Surrogate-model predictions

{"formula": "crystalline InGaZnO4, with Ga and Zn ordered in rows", "case": "single Fe atom replacing In next to Sn substituting for In", "xc": "ML-HSE06", "remark": "shallow levels aren't counted", "E(+1/0) − E_VBM [eV]": 2.21}
{"formula": "wurtzite GaN", "case": "Si on Ga's site next to interstitial Ni", "xc": "ML-estimated HSE06", "remark": "shallow levels aren't counted", "ε(+3/+2) above the valence band maximum [eV]": 0.19}